| crystal | symmetry | functional | estimated VBM–CBM gap [eV] |
|---|---|---|---|
| orthorhombic BaGa₃Si | Pmm2, no. 25 | ML-r2SCAN+rVV10 | 0.00 |